Properties predicted by machine learning for possibly hypothetical materials (not calculations):

Formula & Space group & System & Theory & Result \\
\hline
Hf$_{2}$B$_{2}$N(0001) surface & P$\bar{6}$m2 & - & ML-RPBE & adsorption energy of N by RPBE -2.1 eV \\
Bi$_{3}$Ir intermetallic & P4/mbm & (101) face & ML-RPBE & adsorption energy of CO by RPBE -1.4 eV \\
TiFeRhGe (titanium iron rhodium germanide) & F$\bar{4}$3m & (110) face & ML-DFT (r2SCAN) & adsorption energy of H by r2SCAN -0.8 eV \\
AgTe (silver telluride) & P$\bar{4}$2$_{1}$m & (111) face & ML-DFT (r2SCAN) & adsorption energy of F by r2SCAN 0.5 eV \\
Sc2InN & R-3m & (0001) surface & an ML model of the study of adsorption in HSE06 (starting from r²SCAN's structures) & adsorption energy of H by HSE06 -1.5 eV \\
rhombohedral DyNi12B6 (20-25) surface & R-3m & - & ML-RPBE & adsorption energy of H by RPBE -0.6 eV \\
V$_{2}$WTa intermetallic & Fm$\bar{3}$m & (110) face & an ML model of the study of adsorption in HSE06 (starting from r²SCAN's structures) & adsorption energy of O by HSE06 -2.6 eV \\
Sc$_{5}$Si$_{4}$ (scandium silicide) & P4$_{1}$2$_{1}$2 & (110) face & ML-DFT (r2SCAN) & adsorption energy of OH by r2SCAN -2.7 eV \\
YMgCo2 & P63/mmc & (11-22) surface & an ML model of the study of adsorption in HSE06+D4 (starting from r²SCAN's structures) & adsorption energy of S by HSE06+D4 -3.3 eV \\
Fe$_{14}$Ru$_{4}$IrGa$_{4}$Te$_{4}$(100) surface & P4/mmm & - & ML-RPBE & adsorption energy of CO by RPBE -1.4 eV \\
trigonal KZn12Ag3O16 (0001) surface & P-3m1 & - & ML-RPBE & adsorption energy of Cl by RPBE 0.1 eV \\
BeCdSb$_{2}$As$_{2}$(010) surface & P2$_{1}$/c & - & an ML model of the study of adsorption in HSE06+D4 (starting from r²SCAN+rVV10's structures) & adsorption energy of O by HSE06+D4 0.2 eV \\
Y$_{5}$Co$_{2}$B$_{6}$ (yttrium cobalt boride) & R$\bar{3}$m & (10$\bar{1}$4) face & ML-DFT (r2SCAN) & adsorption energy of O by r2SCAN -3.4 eV \\
Sr$_{2}$LaAg$_{6}$ intermetallic & P6/mmm & (11$\bar{2}$0) face & ML-RPBE & adsorption energy of N by RPBE -0.4 eV \\
LiCu$_{2}$S$_{4}$ (lithium copper sulfide) & Fd$\bar{3}$m & (100) face & ML-RPBE & adsorption energy of H by RPBE -0.3 eV \\
AgIn$_{3}$As$_{2}$S$_{2}$(001) surface & P$\bar{4}$m2 & - & an ML model of the study of adsorption in HSE06 (starting from r²SCAN's structures) & adsorption energy of CO by HSE06 -0.2 eV \\
NiSc$_{2}$Sb$_{3}$ (nickel scandium antimonide) & P6$_{3}$/mmc & (10$\bar{1}$0) face & ML-RPBE & adsorption energy of N by RPBE -0.1 eV \\
Pt$_{8}$Si$_{5}$As$_{3}$Se$_{8}$(001) surface & P1 & - & ML-DFT (r2SCAN) & adsorption energy of N by r2SCAN 0.9 eV \\
V$_{2}$OsP$_{2}$ (vanadium osmium phosphide) & Pnnm & (221) face & ML-DFT (r2SCAN) & adsorption energy of N by r2SCAN -1.3 eV \\
Pt$_{2}$GeP$_{3}$(111) surface & P$\bar{4}$m2 & - & an ML model of the study of adsorption in HSE06 (starting from r²SCAN's structures) & adsorption energy of H by HSE06 -0.6 eV \\
Cu$_{2}$CaSnS$_{4}$ (copper calcium tin sulfide) & I$\bar{4}$2m & (001) face & an ML model of the study of adsorption in HSE06 (starting from r²SCAN+rVV10's structures) & adsorption energy of O by HSE06 2.1 eV \\
Li2YScGe2 & P-4m2 & (001) surface & ML-BEEF-vdW, on RPBE's structures & adsorption energy of CO by BEEF-vdW -1.0 eV \\
NbTiSb$_{2}$ (niobium titanium antimonide) & P$\bar{3}$m1 & (10$\bar{1}$2) face & ML-RPBE & adsorption energy of Cl by RPBE -1.9 eV \\
AcMg$_{7}$ZrPd$_{2}$Pb(20$\bar{2}$1) surface & P$\bar{3}$m1 & - & ML-RPBE & adsorption energy of O by RPBE -2.4 eV \\
LuNi$_{2}$Ge$_{2}$ (lutetium nickel germanide) & I4/mmm & (112) face & ML-DFT (r2SCAN) & adsorption energy of C by r2SCAN 2.8 eV \\
Rh4PtIrP2 & Pm & (10-1) surface & an ML model of the study of adsorption in HSE06+D4 (starting from r²SCAN's structures) & adsorption energy of CO by HSE06+D4 -2.5 eV \\
Pd$_{3}$Sn intermetallic & Pm$\bar{3}$m & (210) face & ML-DFT (r2SCAN) & adsorption energy of H by r2SCAN -0.7 eV \\
Cu$_{3}$Be intermetallic & P4/mmm & (102) face & an ML model of the study of adsorption in HSE06 (starting from r²SCAN's structures) & adsorption energy of H by HSE06 -0.4 eV \\
MgIrO$_{4}$ (magnesium iridium oxide) & P2$_{1}$/c & (11$\bar{1}$) face & ML-RPBE & adsorption energy of H by RPBE -1.8 eV \\
Rh$_{6}$AgGe$_{5}$ (rhodium silver germanide) & Cmmm & (010) face & ML-RPBE & adsorption energy of CO by RPBE -1.0 eV \\
Ba$_{2}$Ca$_{4}$Al$_{3}$Si$_{6}$ (barium calcium aluminum silicide) & C2/m & (11$\bar{2}$) face & ML-DFT (r2SCAN) & adsorption energy of H by r2SCAN -0.7 eV \\
La4BiTe3 & Pm-3m & (100) surface & ML-DFT (r2SCAN) & adsorption energy of NH3 by r2SCAN -0.8 eV \\